Estimates for ideal, clean interfaces

Task: estimate the ML-r2SCAN+rVV10 result for Ga2O3(11−20) (corundum type) with a CoAl(110) overlayer (remark: this method failed a lab check: a work of adhesion's change between two substrates).
Answer: work of separation 2.02 J/m²

Task: estimate the ML-r2SCAN+rVV10 result for Pm-3m Ti3AlN(100) on P42/mnm GeO2(100) (remark: this method failed a lab check: work of separation).
Answer: work of separation 4.16 J/m²

Task: estimate the ML-r2SCAN+rVV10 result for Bi(0001) (R-3m)/Sr2NBr(0001) (R-3m) (remark: this method failed a lab check: work of separation).
Answer: work of separation 0.24 J/m²

Task: estimate the ML-r2SCAN+rVV10 result for InNbO4(010) (P2/c)/MgTi2O5(110) (Cmcm).
Answer: work of separation 1.48 J/m²

Task: estimate the ML-r2SCAN+rVV10 result for Fm-3m Ag(110) on F-43m SiGe(110) (remark: this method failed a lab check: work of separation).
Answer: work of separation 1.81 J/m²

Q: What does ML-r2SCAN+rVV10 give for ScB12(111) (Fm-3m)/SrPd5(10-10) (P6/mmm)?
A: The work of separation is 3.97 J/m².

Task: estimate the ML-r2SCAN+rVV10 result for ThNi2(0001) (P6/mmm)/GaN(111)A (F-43m) (remark: this method failed a lab check: work of separation).
Answer: work of separation 4.2 J/m²

Q: What does ML-r2SCAN+rVV10 give for Hf3AlN(001) (Cmcm)/RbHoO2(10-14) (R-3m) (remark: this method failed a lab check: work of separation)?
A: The work of separation is 1.67 J/m².